- monoclinic NbCrSr2O6 (C2/m), 300 K: ML-r²SCAN+U k_L (no isotope scattering) 5 W/mK
- La3Pt3Ga8 (I-4): ML-r²SCAN heat of formation -0.8 eV/atom
- bcc chromium, isolated Sn solute atom: ML-r²SCAN enthalpy of solution from the pure element 1.1 eV
- non-crystalline Si0.56Al0.41Ti0.03O1.31N0.33: ML-r²SCAN (remark: a learned potential made the glass) predicted bandgap with tail states 2.8 eV
- orthorhombic In4Ni2Dy5 (Pbam): ML-r²SCAN heat of formation -0.6 eV/atom
- TaNb4Cr (P4/mmm): ML-r²SCAN ω_p 6.7 eV
- hexagonal CuCaP (P63/mmc), Mg-for-Cu substitution (Mg_Cu): ML-r²SCAN with HSE06 band edges (remark: further charges may be stable) (+1/0) CTL above the VBM 0.4 eV
- cubic NbZrSrPbO6 (110) (F-43m): ML-r²SCAN surface energy per unit area 1.0 J m⁻²